Surrogate-model predictions

With surrogate r2SCAN+rVV10, we obtain for P6/mmm CoSn(0001) on R-3c Al2O3(01-12) (remark: this method failed a lab check: work of separation) a work of separation of 1.5 J/m^2.